Predictions of a model fitted to DFT (not first-principles results).

When BL IrPdS4 is calculated with ML-r2SCAN+rVV10 (remark: this method failed a lab check), the work of separation is 0.548 J/m². When BL ZrNI is calculated with ML-r2SCAN+rVV10 (remark: this method failed a lab check), the work of separation is 0.261 J/m². We ran ML-r2SCAN+rVV10 on BL CuSi2Se2O6F6 (remark: this method failed a lab check) and found that its work of separation is 0.258 J/m². We ran ML-r2SCAN+rVV10 on BL Nb2MnS6 (remark: this method failed a lab check) and found that its work of separation is 0.343 J/m². We ran ML-r2SCAN+rVV10 on BL PtBr2(H2O)2 (remark: this method failed a lab check) and found that its work of separation is 0.407 J/m². We ran ML-r2SCAN+rVV10 on BL NbZnTe5 (remark: this method failed a lab check) and found that its work of separation is 0.341 J/m². We ran ML-r2SCAN+rVV10 on BL AsI3 (remark: this method failed a lab check) and found that its work of separation is 0.209 J/m². We ran ML-r2SCAN+rVV10 on BL RbCl(H2O)2 (remark: this method failed a lab check) and found that its work of separation is 0.465 J/m².